1. Bi2CoO4Cl [Pbcm]: ML-r2SCAN+U Θ$_{CW}$ -72 K
2. cubic Sr$_{2}$NiO$_{4}$ [Fd$\bar{3}$m, no. 227]: ML-r2SCAN+U spin polarization ratio at the Fermi level -100 %
3. monoclinic PdInF$_{5}$ [C2, no. 5]: ML-DFT-HSE06 predicted minimum direct band gap 3.61 eV
4. monoclinic Sr$_{4}$Sc$_{3}$Rh$_{2}$ [C2/m, no. 12]: ML-DFT-r2SCAN Poisson's ratio 0.284